Within ML-r2SCAN meta-GGA, Fe2Ta3O8Se2 (Pnnm) is found to have a predicted least direct gap of 0.75 eV.
PtCaAs2O7 (Imma, No. 74) was studied in ML-r2SCAN meta-GGA, where its predicted least direct gap equals 0.55 eV.
Within ML-r²SCAN+U, Hf4CuTb2O12 (P-1, No. 2) (remark: 4f levels left out) is found to have a predicted least direct gap of 2.34 eV.
CrAgO2F2 (P2_1/m, No. 11) was studied in ML-r²SCAN+U, where its predicted least direct gap equals 0.55 eV.